Surrogate-model predictions

{"formula": "α-quartz SiO2", "sg": "P3221", "case": "Cd_Si-V_O complex", "xc": "ML-estimated HSE06", "remark": "shallow levels aren't counted", "+1/0 thermodynamic level (from VBM) [eV]": 1.74}
{"formula": "wurtzite GaN", "sg": "P63mc", "case": "C_N substitution beside bromine in place of one nitrogen atom", "xc": "estimated HSE06", "binding energy (positive if they attract) (between neutral defects) [eV]": 2.87}
{"formula": "diamond-cubic Ge", "sg": "Fd-3m", "case": "P substituting for Ge paired with Te on the Ge site", "xc": "surrogate HSE06", "binding energy, neutral complex from neutral partners [eV]": 0.33}
{"formula": "ZrO2", "case": "Si_O-V_O pair, q = 0, monoclinic", "xc": "ML-predicted r2SCAN", "diffusion barrier [eV]": 2.65}
{"formula": "rutile SnO2", "case": "+3 state of Fe in interstitial configuration", "xc": "ML-r2SCAN", "migration barrier [eV]": 0.64}
{"formula": "θ-Al2O3", "case": "Nb on the Al site paired with a Al vacancy, q = -2", "xc": "estimated HSE06", "migration barrier [eV]": 2.7}
{"formula": "β-Si3N4", "case": "one Re atom in place of a host Si atom with the C_Si substitutional defect as its nearest neighbour", "xc": "ML-estimated HSE06", "binding energy in the neutral charge state [eV]": 0.85}
{"formula": "Sc2O3", "case": "Sr_Sc-V_Sc pair with charge -4, bixbyite", "xc": "surrogate HSE06", "activation energy for migration [eV]": 2.63}
{"formula": "zinc-blende GaAs", "sg": "F-43m", "case": "Ga_As-Na_Ga pair", "xc": "ML-predicted HSE06", "binding energy in the neutral charge state [eV]": 1.44}
{"formula": "diamond", "case": "N on C's site next to Te on C's site", "xc": "ML-HSE06", "binding energy evaluated at the valence band's top [eV]": -1.69}
{"formula": "ferroelectric orthorhombic HfO2", "case": "complex of N at a site normally held by O and Te on the O sublattice at nearest-neighbour separation", "xc": "estimated HSE06", "remark": "shallow levels aren't counted", "position of the +5/+3 level above the VBM [eV]": 1.23}
{"formula": "bulk 2H-MoS2", "case": "copper substituting for molybdenum paired with a Ge_Mo substitution", "xc": "surrogate HSE06", "energy gain upon Cu_Mo(0) + Ge_Mo(0) → Cu_Mo–Ge_Mo(0) [eV]": 0.32}